Within ML-r2SCAN meta-GGA, Y2Zn4Si9Ir3 (P4mm) is found to have an average sound velocity of 3.3 km s⁻¹.
C12H14Cl2I4N2Pb (P21/c) was studied in ML-r2SCAN+rVV10, where its average sound velocity equals 1.4 km s⁻¹.